Properties predicted by machine learning:

We ran ML-DD-r²SCANH with spin-orbit coupling on MgInAlS₄ in No. 91 and found that its estimated band gap is 3.28 eV.
We ran ML-r²SCAN+rVV10 on C₁₆H₁₂I₂O in No. 1 and found that its mean electron mass is 5.4 m_e.